A fitted model's guesses for known or invented materials (not simulated directly).

formula	functional	remark	estimated Tauc gap [eV]
a-La0.39Y0.24Hf0.23Mg0.14O1.283N0.175	ML-r²SCAN with HSE06's shift	a learned potential made the glass; this method failed a lab check	3.85